Formula, Space group, System, Functional, Result
rhombohedral Ge2Sr3Te6, R-3c, (01-12) facet, ML-r2SCAN, ionisation energy 4.90 eV
Ba5Al6O14, P21/c, -, ML-r2SCAN, mean κ_lat at 300 K with no phonon–isotope scattering (r2SCAN phonon BTE) 1.96 W/(m·K)